- Bi2Te2S in No. 166, I on the Te site: ML-r²SCAN+rVV10 with HSE06 band edges (remark: further charges may be stable) (+1/0) thermodynamic transition level above the valence band edge 0.76 eV
- BiAl0.75Sc0.25O3/LaAl0.5Y0.5O3 on KTa0.25Sb0.75O3(001): an ML model of a dielectric-dependent hybrid + SOC (remark: this method failed a lab check) E_v(BiAl0.75Sc0.25O3) - E_v(LaAl0.5Y0.5O3) 0.74 eV
- Bi2Ge3Te6 in R3m: ML-r²SCAN+rVV10 (remark: without LO-TO splitting) highest-frequency Γ mode without LO–TO splitting 177 cm⁻¹
- barium aluminum arsenide Ba3AlAs3 in No. 64, neutral missing As atom, μ_As at the As-rich limit: ML-r²SCAN+rVV10 defect formation enthalpy ΔH_f 3.30 eV
- Y2RhAs in Amm2, (001) surface: an ML model of the study of adsorption in HSE06 (starting from r²SCAN's structures) HSE06 adsorption energy of O -1.62 eV
- NbMoS4 (2L): ML-r²SCAN+rVV10 (remark: this method failed a lab check) work of adhesion 0.379 J/m2
- potassium copper chloride K3CuCl4 in No. 31: ML-hybrid DFT (HSE06) estimated electronic band gap 3.98 eV
- a-Y0.6Hf0.4O1.7/4H-SiC interface: ML-r²SCAN with hybrid band edges (remark: a learned potential made the glass; this method failed a lab check) ΔE_c (barrier for electrons) 0.36 eV
- Zr2MnHf in Cmcm: ML-r²SCAN, quasi-harmonic to first order average linear CTE at 300 K (r2SCAN) 8.5 10⁻⁶/K
- Yb on diamond(111): ML-r²SCAN with HSE06 band edges (remark: this method failed a lab check) n-type barrier height 4.05 eV
- MgAl3GeN5 in No. 113, C on the N site: ML-hybrid DFT (HSE06) (remark: further charges may be stable) acceptor ionization energy (0/-1) 1.81 eV
- ML PtSe2/Pd(111) interface: ML-r²SCAN+rVV10 work per unit area to rigidly separate the interface 1.69 J/m2
- BAs in No. 186, B–As antisite pair, charge: 0: ML-DFT (r2SCAN) formation energy of a close antisite pair 2.87 eV
- RaTe in Fm-3m, (110) surface, from the bulk band edges: ML-r²SCAN+rVV10 valence band maximum below the vacuum level 4.55 eV
- glassy S40Ge39Se21: ML-DFT (r2SCAN) (remark: a learned potential made the glass) ε_s 10.0
- glassy TiO2-Al2O3-ZrO2-SiO2 (molar ratio 65.1:14.3:18.3:2.3): ML-r²SCAN with HSE06's shift (remark: a learned potential made the glass; this method failed a lab check) estimated Tauc band gap 4.17 eV
- Rh(111) on NbC(110) (rock salt structure): ML-r²SCAN+rVV10 (remark: this method failed a lab check) interfacial work of separation 4.91 J/m2
- Zn2Sn2As3P(111) surface in No. 42, from the bulk band edges: ML-hybrid DFT (HSE06) valence band maximum below the vacuum level 5.00 eV
- Zn3FeS6 in R-3, (0001) surface: ML-r²SCAN+rVV10 work function Φ 5.78 eV
- HfMn7Si7Ni7Ge15 in No. 107: ML-DFT (r2SCAN) plasma frequency 2.09 eV
- barium manganese tin telluride Ba2MnSnTe5 in No. 36, (130) facet: an ML model of the study of adsorption in HSE06+D4 (starting from r²SCAN's structures) E_ads(H) from HSE06+D4 0.15 eV
- potassium copper fluoride KCuF3 in No. 140: ML-hybrid DFT (HSE06) estimated electronic band gap 4.54 eV
- AuSbO3 in No. 10: ML-DFT (r2SCAN) static relative permittivity 8.8
- bilayer Na2Sn(OH)6: ML-r²SCAN+rVV10 (remark: this method failed a lab check) work of adhesion 0.434 J/m2